Compound; Space group; System; Method; Remark; Result
YMnInS3; Pnma; Cl-on-S substitution; an ML model of the study of a defect (r2SCAN+rVV10, against HSE06's band edges, with one trapped carrier's self-interaction removed); further charges may be stable; defect formation energy E_f (EF at midgap, most favorable chemical potentials) 0.69 eV
LaBi3Se6; P2_1/m; Eu-on-La substitution, in the growth that favours it most; ML-r2SCAN+rVV10 with HSE06 band edges; further charges may be stable; defect formation enthalpy with the Fermi energy at midgap 0.10 eV
ordered Ba0.75Sr2.25BiBr3; C2; interstitial H atom; an ML model of the study of a defect (r2SCAN, against HSE06's band edges); further charges may be stable; defect formation energy E_f (EF at midgap, most favorable chemical potentials) 1.08 eV
Th2Se5; Pbcn; F on Se's site, in the growth that favours it most; ML-r2SCAN with HSE06 band edges; further charges may be stable; defect formation enthalpy with the Fermi energy at midgap 1.40 eV
Ca2Zr12Ge3O31; P31m; O interstitial, in the growth that favours it most; ML-r2SCAN with HSE06 band edges; further charges may be stable; defect formation enthalpy with the Fermi energy at midgap 0.62 eV
CsHoCdTe3; Cmcm; Ga-on-Cd substitution, in the growth that favours it most; ML-r2SCAN+rVV10 with HSE06 band edges; further charges may be stable; defect formation enthalpy with the Fermi energy at midgap 0.38 eV
GaAs; F-43m; Mg on Ga's site; an ML model of the study of a defect (r2SCAN, against HSE06's band edges); further charges may be stable; defect formation energy E_f (EF at midgap, most favorable chemical potentials) 0.34 eV
Na3UNp2S6; C2/m; P-on-S substitution, in the growth that favours it most; ML-r2SCAN with HSE06 band edges; further charges may be stable; defect formation enthalpy with the Fermi energy at midgap 0.59 eV
CaMgGaTaO6; Pc; Ca vacancy, in the growth that favours it most; ML-r2SCAN with HSE06 band edges; further charges may be stable; defect formation enthalpy with the Fermi energy at midgap 0.75 eV
CaS; Fm-3m; La on Ca's site, in the growth that favours it most; ML-r2SCAN with HSE06 band edges; further charges may be stable; defect formation enthalpy with the Fermi energy at midgap -0.87 eV
thorium nitride bromide; P4/nmm; Mn-on-Th substitution, in the growth that favours it most; ML-r2SCAN+rVV10 with HSE06 band edges; further charges may be stable; defect formation enthalpy with the Fermi energy at midgap 1.35 eV
W2C3S4; P312; interstitial H; an ML model of the study of a defect (r2SCAN+rVV10, against HSE06's band edges); further charges may be stable; defect formation energy E_f (EF at midgap, most favorable chemical potentials) 2.02 eV
Sr(SbF6)F; P-1; interstitial H atom, in the growth that favours it most; ML-r2SCAN with HSE06 band edges; further charges may be stable; defect formation enthalpy with the Fermi energy at midgap -0.04 eV
CdGaPS; R3m; As on P's site, in the growth that favours it most; ML-r2SCAN with HSE06 band edges; further charges may be stable; defect formation enthalpy with the Fermi energy at midgap 0.04 eV
Sb2(SO4)3; P21/c; Sn on Sb's site, in the growth that favours it most; ML-r2SCAN with HSE06 band edges; further charges may be stable; defect formation enthalpy with the Fermi energy at midgap 0.29 eV
TlCuHgSiSe4; I-4; antisite Tl on the Hg sublattice, in the growth that favours it most; ML-r2SCAN with HSE06 band edges; further charges may be stable; defect formation enthalpy with the Fermi energy at midgap 0.42 eV
GaAlO3; R32; Se-on-O substitution, in the growth that favours it most; ML-r2SCAN with HSE06 band edges; further charges may be stable; defect formation enthalpy with the Fermi energy at midgap 4.18 eV
Zr3Zn3SeS8; R3m; Zr vacancy, in the growth that favours it most; ML-r2SCAN+rVV10 with HSE06 band edges; further charges may be stable; defect formation enthalpy with the Fermi energy at midgap 3.02 eV
Bi2(SeO3)2(SeO4); C2/c; Fe-on-Bi substitution; an ML model of the study of a defect (r2SCAN, against HSE06's band edges); further charges may be stable; defect formation energy E_f (EF at midgap, most favorable chemical potentials) 1.41 eV
CuVO3; R-3; Ba-on-Cu substitution, in the growth that favours it most; ML-r2SCAN with HSE06 band edges; further charges may be stable; defect formation enthalpy with the Fermi energy at midgap 3.10 eV
Cd8Sb4As3Ir; Pca2_1; Sb interstitial, in the growth that favours it most; ML-r2SCAN+rVV10 with HSE06 band edges; further charges may be stable; defect formation enthalpy with the Fermi energy at midgap 1.89 eV
CeZr4TiN8; C2; Zr vacancy, in the growth that favours it most; ML-r2SCAN with HSE06 band edges; further charges may be stable; defect formation enthalpy with the Fermi energy at midgap 5.59 eV
ordered Hg0.25Zn0.75O; Pmn2_1; Cl-on-O substitution; an ML model of the study of a defect (r2SCAN, against HSE06's band edges); further charges may be stable; defect formation energy E_f (EF at midgap, most favorable chemical potentials) 0.37 eV
Ba5Zr2N6; P-1; interstitial H, in the growth that favours it most; ML-r2SCAN with HSE06 band edges; further charges may be stable; defect formation enthalpy with the Fermi energy at midgap 0.14 eV
Ta2RuPtSn2; I-42d; La on Sn's site, in the growth that favours it most; ML-r2SCAN with HSE06 band edges; further charges may be stable; defect formation enthalpy with the Fermi energy at midgap 3.13 eV
Sc2GeSe4; Fd-3m; Zn-on-Ge substitution, in the growth that favours it most; ML-r2SCAN+rVV10 with HSE06 band edges; further charges may be stable; defect formation enthalpy with the Fermi energy at midgap 0.07 eV
nickel(II) stannate; R3c; Co-on-Ni substitution, in the growth that favours it most; ML-r2SCAN with HSE06 band edges; further charges may be stable; defect formation enthalpy with the Fermi energy at midgap -0.05 eV
BiSbTe3; P2/m; interstitial H atom, in the growth that favours it most; ML-r2SCAN+rVV10 with HSE06 band edges; further charges may be stable; defect formation enthalpy with the Fermi energy at midgap 1.64 eV
LaMgSbO; P4/nmm; Sb on O's site, in the growth that favours it most; ML-r2SCAN with HSE06 band edges; further charges may be stable; defect formation enthalpy with the Fermi energy at midgap 4.13 eV
strontium metagermanate; I4_1/a; La-on-Sr substitution, in the growth that favours it most; ML-r2SCAN with HSE06 band edges; further charges may be stable; defect formation enthalpy with the Fermi energy at midgap -1.12 eV
scandium orthoniobate; P2/c; W-on-Nb substitution, in the growth that favours it most; ML-r2SCAN with HSE06 band edges; further charges may be stable; defect formation enthalpy with the Fermi energy at midgap -1.50 eV
La2TiO5; Pnma; Zr-on-La substitution, in the growth that favours it most; ML-r2SCAN with HSE06 band edges; further charges may be stable; defect formation enthalpy with the Fermi energy at midgap -0.36 eV